Values estimated by a neural network (not simulated directly):

[ML-r²SCAN] yttrium hafnium nitride Y4Hf4N9 (Immm, #71), (100) surface: work function Φ = 2.15 eV
[ML-r2SCAN with HSE06's shift] glassy Ta20.5Nb6.1Ti2.3O71.1 (remark: a learned potential made the glass; this method failed a lab check): estimated band gap energy by the Tauc method = 4.38 eV